cesium scandium molybdate in P-3 | ML-r2SCAN | E_coh (SOC): 5.81 eV per atom
Hf4GaNi8O9 in Fd-3m | ML-r2SCAN | longitudinal speed of sound: 5.63 km s⁻¹
Au3TbCo2 in P4/mmm | ML-r2SCAN | best-axis ρλ: 16.5 ×10⁻¹⁶ Ω m²
Au (001) bonded to rock salt-type KCl (001) | ML-r²SCAN+rVV10 | interlayer distance at the interface: 3.04 angstrom
C13H13CuKN2O3S in P-1 | ML-r²SCAN+rVV10 | VB1–VB2 splitting: 0.124 eV
MgZr2Zn in P4mm | ML-r2SCAN | ε_2^inter(0.5 eV): 57
SrNi3Al2 in P6/mmm | ML-r2SCAN | reflectance at 650 nm: 68.0 %
S4Mg5Al2 in P2/m | ML-r2SCAN | stiffness matrix element C13: 33 GPa
FrK2Au3Sb2 in R-3m | ML-r²SCAN + SOC | energy separation of the spin-split valence bands: 0.00 meV
MoPtSi2 in P4_2/mcm | ML-r2SCAN | magnetic energy difference ΔE = E_other − E_FM (lowest-energy other order): -3 meV per magnetic atom
Y3Sc2Bi3Te12 in P1 | ML-r2SCAN | r2SCAN band gap before spin-orbit correction: 1.11 eV
Dy2ScAuO in P4/mmm | ML-r2SCAN | Θ_D: 297 K
Ba3Ir2Al9 in Immm | ML-r2SCAN | minimum plasma frequency: 1.99 eV
K3ScV2O8 in P-3m1 | ML-r²SCAN+rVV10 | Θ_D: 443 K
TlY(InO3)2 in R-3 | ML-r²SCAN + SOC | spin-splitting coefficient α_VB: 0.0000 eV Å
TaVSe4 in C2/m | ML-r²SCAN+rVV10 | reflectance at 633 nm: 38.5 %
KTaB2O6 in Pna2_1 | ML-r²SCAN shifted to the HSE06 gap | zero-frequency electronic birefringence Δn(0): 0.035
RbCuThS3 in Cmcm, absolute temperature 300 K | ML-r²SCAN+rVV10 | percentage contribution of four-phonon processes to the scattering of heat-carrying phonons: 16.8
Yb3ScTe2F9 in P-3m1 | ML-r2SCAN | ħω_p (max): 0.96 eV
Ca2BiAuTe2S3 in Pmmn, absolute temperature 300 K | ML-r²SCAN+rVV10 | κ_L at 100 nm grain size: 1.46 W/(m·K)
CuCo4GaO8 in F-43m, absolute temperature 300 K | ML-r2SCAN | median mean free path of heat-carrying phonons: 152 nm
Cs3KCeF8 in Cm | ML-r²SCAN + SOC | energy separation of the spin-split valence bands: 3.51 meV
manganese cordierite Mn2Al4Si5O18, absolute temperature 300 K | ML-r²SCAN+U | percentage contribution of four-phonon processes to the scattering of heat-carrying phonons: 10.6
Ba2Si9Ir10 in P6/mmm | ML-r2SCAN | F_vib(200 K): 18.1 meV atom⁻¹